# Properties predicted by machine learning for real and hypothetical materials

When Ba$_{3}$CaNi$_{8}$Ge$_{12}$ (P6/mmm) is calculated with ML-r2SCAN, the G is 43.8 GPa. When Y3Ti2Al2GaC6 (P2221) is calculated with ML-r2SCAN, the G is 106 GPa. We ran ML-r2SCAN on Fr4CsK3Zn4Cl16 (Cm) and found that its G is 6.0 GPa. When VFeRh$_{4}$Ga$_{2}$ (R$\bar{3}$m) is calculated with ML-r2SCAN, the G is 71 GPa. We ran ML-r2SCAN on Sm2Mn3Cu9As7 (P42/n) and found that its G is 42.0 GPa. We ran ML-r²SCAN+rVV10 on Ti$_{3}$Au$_{2}$SbGa$_{6}$ (Cmmm) and found that its G is 59 GPa. When BaAgAuGa$_{2}$ (Imm2) is calculated with ML-r2SCAN, the G is 19.4 GPa. When LiAlSe2 (I-42d) is calculated with ML-r²SCAN+rVV10, the G is 19.6 GPa. We ran ML-r2SCAN on Sr$_{3}$V$_{3}$CdPd$_{11}$ (P6$_{3}$/m) and found that its G is 37.2 GPa. When Y$_{7}$Zr$_{9}$Re$_{15}$Ni$_{3}$Rh$_{3}$ (Amm2) is calculated with ML-r2SCAN, the G is 69 GPa. We ran ML-r2SCAN on Rb$_{3}$AuO (Pm$\bar{3}$m) and found that its G is 10.3 GPa. When Y$_{2}$Th (R$\bar{3}$m) is calculated with ML-r²SCAN+rVV10, the G is 27.9 GPa. When Eu$_{2}$InO$_{3}$F (Cmm2) is calculated with ML-r2SCAN, the G is 38.5 GPa. We ran ML-r2SCAN on LaNi4Ga6 (P-6m2) and found that its G is 54 GPa. We ran ML-PBEsol on Sc$_{2}$CoOs$_{6}$Rh$_{3}$ (P2$_{1}$/m) and found that its G is 129 GPa. When Sc$_{3}$RuPd$_{2}$Ga$_{3}$ (Amm2) is calculated with ML-r2SCAN, the G is 38.0 GPa.